Approximate values from a learned model for materials that may not exist (not calculations).

bilayer SnTeS was studied in ML-r2SCAN+rVV10 (remark: this method failed a lab check), where its work of separation W_sep equals 0.267 J m⁻².

Cr2Ni21C6 [Fm-3m] was studied in ML-DFT (r2SCAN), where its modulus of rigidity equals 86 GPa.

BaGe2PdRh [I-4m2] was studied in ML-DFT (r2SCAN), where its modulus of rigidity equals 28.6 GPa.

Within ML-r2SCAN with HSE06 band edges, CoSn2/ZnO (10-10) (remark: this method failed a lab check) is found to have a Schottky barrier to the conduction band of -0.02 eV.

Within ML-r2SCAN+rVV10, amorphous Mo53Al32W15 oxide (remark: a learned potential made the glass) is found to have a formation energy of -2.49 eV per atom.

Within ML-hybrid DFT (HSE06), the (1 1 0) face of dibarium ferrite [Ima2] (from the bulk band edges) is found to have an IP of 4.24 eV.

Within ML-RPBE, the (1 5 0) face of IrS4Ti [Cmmm] is found to have a DFT-RPBE adsorption energy E_ads of Cl of -0.03 eV.

Within ML-r2SCAN+rVV10, Sb2Se2S (2L) (remark: this method failed a lab check) is found to have a work of separation W_sep of 0.297 J m⁻².

The (1 1 0) face of lithium aluminum disulfide [I-42d] was studied in ML-DFT (r2SCAN), where its γ_surf equals 0.70 J m⁻².

TaAl3 on AlGaN2(0001) was studied in ML-r2SCAN with HSE06 band edges (remark: this method failed a lab check), where its Schottky barrier to the conduction band equals 1.60 eV.

Within ML-r2SCAN+rVV10, ordered KCeTe0.5Se0.375S1.125 [Amm2] is found to have a hole effective mass of 44 m₀.

a Ti5Te4 (110) [I4/m] contact on GaN (0001)A [P63mc], lattice match 2 was studied in ML-r2SCAN+rVV10 with HSE06 band edges (remark: this method failed a lab check), where its Schottky barrier to the conduction band equals 0.71 eV.